# Properties predicted by machine learning for materials that may not exist (not simulated directly)

| compound | symmetry | system | theory | remark | result |
|---|---|---|---|---|---|
| Zn3NpO7 | Cmcm | (001) surface | ML-r2SCAN meta-GGA | - | estimated band gap at the surface 0.6 eV |
| SnZnAsSb | R3m | - | ML-r2SCAN meta-GGA | - | ZPVE 25 meV per atom |
| PdTiP | Pnma | - | ML-r2SCAN meta-GGA | probably metallic, and in good metals electrons carry most of the heat | κ_L,min 1.2 W/(m K) |
| SnMg12Ba2S10O5 | P21 | - | ML-r2SCAN+rVV10 and r2SCAN | - | Fröhlich coupling constant α for holes 5 |
| silver copper sulfide | Cmcm | - | ML-r2SCAN meta-GGA | - | universal elastic anisotropy index 2.6 |
| CuLuO3 | Pnma | neutral Lu vacancy (V_Lu), Lu-rich | ML-r2SCAN+U | - | net moment change 1.1 μB |
| Zr2Sr3Ba2F18 | Pm-3m | - | ML-HSE06 hybrid DFT | - | linear birefringence 0.00 |
| Sn2GaRu2 | C2/m | - | ML-r2SCAN meta-GGA | - | interband ε_2 at 1 eV 18 |